According to ML-r²SCAN+rVV10, a-As0.06Te0.48Se0.46 (remark: a learned potential made the glass) has a density of 5.12 g/cm³.
According to ML-r²SCAN+rVV10, a-Ti0.61Hf0.2Al0.19O1.905 (remark: a learned potential made the glass) has a density of 5.09 g/cm³.
According to ML-DFT-r2SCAN, Mg0.62B0.38 metallic glass (remark: a learned potential made the glass) has a density of 2.13 g/cm³.
At the ML-r²SCAN+rVV10 level, a-Al0.53P0.36Sr0.11O1.805 (remark: a learned potential made the glass) shows a density of 2.90 g/cm³.
At the ML-r²SCAN+rVV10 level, amorphous zirconium hafnium oxynitride (Hf/(Zr+Hf) = 0.3, N/(N+O) = 0.3) (remark: a learned potential made the glass) shows a density of 6.88 g/cm³.
At the ML-r²SCAN+rVV10 level, a-Zn0.89Ti0.11O1.11 (remark: a learned potential made the glass) shows a density of 5.36 g/cm³.
According to ML-r²SCAN+rVV10, a-La0.14Ag0.14S0.72 (remark: a learned potential made the glass) has a density of 4.16 g/cm³.
According to ML-r²SCAN+rVV10, a-Ba0.66Ti0.34O1.34 (remark: a learned potential made the glass) has a density of 4.97 g/cm³.
At the ML-r²SCAN+rVV10 level, a-P0.45Y0.36In0.12Zn0.07O1.915 (remark: a learned potential made the glass) shows a density of 4.23 g/cm³.
At the ML-r²SCAN+rVV10 level, amorphous Al61Si21Hf18 oxide (remark: a learned potential made the glass) shows a density of 4.33 g/cm³.
According to ML-r²SCAN+rVV10, amorphous Cu23Se77 (remark: a learned potential made the glass) has a density of 4.72 g/cm³.
According to ML-DFT-r2SCAN, Co0.58Y0.08B0.34 metallic glass (remark: a learned potential made the glass) has a density of 7.27 g/cm³.
At the ML-r²SCAN+rVV10 level, a-In0.63Mg0.19Sn0.18O1.495 (remark: a learned potential made the glass) shows a density of 6.32 g/cm³.
At the ML-r²SCAN+rVV10 level, a-Ta0.61Al0.26Zr0.13O2.175 (remark: a learned potential made the glass) shows a density of 6.54 g/cm³.
At the ML-DFT-r2SCAN level, Fe0.53Co0.24B0.12P0.11 metallic glass (remark: a learned potential made the glass) shows a density of 7.44 g/cm³.
At the ML-r²SCAN+rVV10 level, a-Al0.18Ge0.38Te0.44 (remark: a learned potential made the glass) shows a density of 5.08 g/cm³.
According to ML-DFT-r2SCAN, Fe0.84Ni0.08Zr0.05Y0.03 metallic glass (remark: a learned potential made the glass) has a density of 7.52 g/cm³.
According to ML-r²SCAN+rVV10, a-Si0.51Ba0.28Zr0.14Al0.07O1.685 (remark: a learned potential made the glass) has a density of 3.82 g/cm³.
According to ML-r²SCAN+rVV10, amorphous germanium aluminum oxynitride (Al/(Ge+Al) = 0.2, N/(N+O) = 0.13) (remark: a learned potential made the glass) has a density of 3.93 g/cm³.
According to ML-DFT-r2SCAN, amorphous Ni49P26Y25 (remark: a learned potential made the glass) has a density of 6.30 g/cm³.
According to ML-r²SCAN+rVV10, a-Ti0.33W0.3Sn0.19Si0.18O2.3 (remark: a learned potential made the glass) has a density of 4.72 g/cm³.
At the ML-r²SCAN+rVV10 level, amorphous Si90Mg6Zn4 oxide (remark: a learned potential made the glass) shows a density of 2.32 g/cm³.
At the ML-r²SCAN+rVV10 level, amorphous Ni55Si45 oxynitride with 47% N (remark: a learned potential made the glass) shows a density of 3.94 g/cm³.
According to ML-r²SCAN+rVV10, amorphous Ti40Zr24La20Ba16 oxide (remark: a learned potential made the glass) has a density of 5.05 g/cm³.